Machine-learning estimates for real and hypothetical materials

GaFe5Zr2Si2 in P4/mbm, No. 127 by ML-DFT-r2SCAN → reflection dip wavelength λ_dip 476 nm
Cu4MgSi2 in R-3m, No. 166 by ML-DFT-r2SCAN → reflection dip wavelength λ_dip 545 nm
Ga4La in Imma, No. 74 by ML-DFT-r2SCAN → reflection dip wavelength λ_dip 541 nm
Mo3Au2PtZrLa2 in Amm2, No. 38 by ML-DFT-r2SCAN → reflection dip wavelength λ_dip 507 nm
ZrRuTe in P4/nmm by ML-DFT-r2SCAN → reflection dip wavelength λ_dip 567 nm
Ga12Ce4B in Im-3m, No. 229 by ML-DFT-r2SCAN → reflection dip wavelength λ_dip 537 nm
CaLa2CBi in P4/mmm by ML-DFT-r2SCAN → reflection dip wavelength λ_dip 641 nm
Ga6Y2La in I-42m, No. 121 by ML-DFT-r2SCAN → reflection dip wavelength λ_dip 480 nm
Rh3Te2 in P-42_1m, No. 113 by ML-DFT-r2SCAN → reflection dip wavelength λ_dip 551 nm
BaAu6Ge2 in P4/mmm by ML-DFT-r2SCAN → reflection dip wavelength λ_dip 660 nm
Mg6ZnFe12AgRu12 in P4/mmm by ML-DFT-r2SCAN → reflection dip wavelength λ_dip 501 nm
Ag3ReIn4Nb3Ba in P4/mmm, No. 123 by ML-DFT-r2SCAN → reflection dip wavelength λ_dip 520 nm
AlBi2Si2 in P-1, No. 2 by ML-DFT-r2SCAN → reflection dip wavelength λ_dip 563 nm
La4SnAs2Te in P2/m by ML-r2SCAN+rVV10 → reflection dip wavelength λ_dip 582 nm
Ni2CrTi3 in Cmmm, No. 65 by ML-DFT-r2SCAN → reflection dip wavelength λ_dip 506 nm
RhCoTi2 in Fm-3m, No. 225 by ML-DFT-r2SCAN → reflection dip wavelength λ_dip 612 nm